Estimates for ideal, clean interfaces

[estimated r2SCAN+rVV10] orthorhombic Ir2Si(001) on orthorhombic NiSi(011): work of separation = 3.5 J/m²
[estimated r2SCAN+rVV10] Fd-3m YIr2(111) on C2/c Y2SiO5(11-1) (remark: this method failed a lab check: work of separation): work of separation = 1.7 J/m²
[estimated r2SCAN+rVV10] ZrSi2-type HfGe2(010) on orthorhombic BaPd(111): work of separation = 1.9 J/m²
[estimated r2SCAN+rVV10] P4/nmm PbBrF(001) on R-3m Ba3V2O8(0001): work of separation = 0.2 J/m²